Crystal; Space group; Method; Maximum plasma frequency [eV]
intermetallic PtMn₈W₃; P3m1, trigonal; ML-r²SCAN; 1.5
Ba₂CaMg₈Cu₂₂Pd; P-6m2, hexagonal; ML-r²SCAN; 4.9
YFeSi₃ (yttrium iron silicide); Cmmm, orthorhombic; ML-r²SCAN; 3.2
intermetallic Cu₄Nb₂Ga; Cmmm, orthorhombic; ML-r²SCAN; 5.5
ZnV4InC2; P-6m2; ML-r²SCAN; 2.9
intermetallic Mn₅Rh₆Sn; Immm, orthorhombic; ML-r²SCAN; 3.8
Sc2HfRu3Ge3; Amm2; ML-r²SCAN; 6.1
intermetallic Ba₆Cu₂Al; Immm, orthorhombic; ML-r²SCAN; 1.7
Hf₄Ti₁₂Al₃CoPt₄; P321, trigonal; ML-r²SCAN; 2.7
La6Ba2OBi; P21/c; ML-r²SCAN+rVV10; 1.5
Y8ScGe3Ir4; I4/mmm; ML-r²SCAN; 2.5
As₅WRu₄; P4/mmm, tetragonal; ML-r²SCAN; 4.8
intermetallic Fe₅Sc; C2/m, monoclinic; ML-r²SCAN; 4.8
Gd₅Pt₂Sb (gadolinium platinum antimonide); I4/mcm, tetragonal; ML-r²SCAN; 2.2
Bi₅P₄O; I4, tetragonal; ML-r²SCAN; 4.9
Mg3Zn9In10Au2; Pnnm; ML-r²SCAN; 6.5
Ta₃Ti₂Nb₅Ir₄Rh₆; P4/mmm, tetragonal; ML-r²SCAN; 5.7
Mn₃Co₇Si₂ (manganese cobalt silicide); Immm, orthorhombic; ML-r²SCAN; 3.7
Mg₃MnCu₅SbRh₄; Cmmm, orthorhombic; ML-r²SCAN; 4.3
intermetallic Y₃Mg₃Au₂Zn; P-62m, hexagonal; ML-r²SCAN; 5.2
intermetallic AgZnAl₂; R3m, rhombohedral; ML-r²SCAN; 8.1
intermetallic La₄RuAu₂; C2/m, monoclinic; ML-r²SCAN; 3.1
intermetallic La₂Co₂Cu; C2/c, monoclinic; ML-r²SCAN; 2.2
intermetallic Cr₂Ir₃Zn₂; C2/m, monoclinic; ML-r²SCAN; 2.8
intermetallic La₄Al₂Ag₅; P2/m, monoclinic; ML-r²SCAN; 3.1
V2RuRh9; P4/mmm; ML-r²SCAN; 5.6
Ir2NbSi; Cmcm; ML-r²SCAN; 4.5
intermetallic Sr₃PtIn₃; C2/m, monoclinic; ML-r²SCAN; 4.4
intermetallic La₆CaMg₅; Cmmm, orthorhombic; ML-r²SCAN; 2.4
Sr₂Ni₂SiP; Cmc2₁, orthorhombic; ML-r²SCAN; 4.0
MgHf8In2; C2/m; ML-r²SCAN; 2.5
intermetallic ScMgRhPd; P-1, triclinic; ML-r²SCAN; 4.7